Estimated by a model fitted to DFT

Formula  Method  Remark  Result
Fe(110) on SrO-ended SrTiO3(001) (cubic perovskite structure)  ML-predicted r2SCAN+rVV10  this method failed a lab check: a work of adhesion's change between two substrates  ideal work of separation (W_sep) 1 J/m2
Pd(001)/LaAlO3(10−10)  ML-predicted r2SCAN+rVV10  this method failed a lab check: a work of adhesion's change between two substrates  ideal work of separation (W_sep) 1.24 J/m2
Cd(0001)/NbN(110)  ML-predicted r2SCAN+rVV10  this method has passed no lab check, and failed one on pairs that react  ideal work of separation (W_sep) 1.86 J/m2
CaBr2(100) (Pnnm) with an Ir(100) (Fm-3m) overlayer  ML-predicted r2SCAN+rVV10  this method failed a lab check: work of separation  separation work 0.86 J/m2
LaGa2(10-12) (P6/mmm) with a Mo(110) (Im-3m) overlayer  ML-predicted r2SCAN+rVV10  -  separation work 2.99 J/m2
Pm-3m MgAu(111) on P21/m HfTe3(001)  ML-predicted r2SCAN+rVV10  -  separation work 0.95 J/m2
WN(0001) (P-6m2) with a ZrB2(0001) (P6/mmm) overlayer  ML-predicted r2SCAN+rVV10  -  separation work 6.15 J/m2
R32 Ni3S2(01-12) on Fm-3m GeTe(100)  ML-predicted r2SCAN+rVV10  this method failed a lab check: work of separation  separation work 1.66 J/m2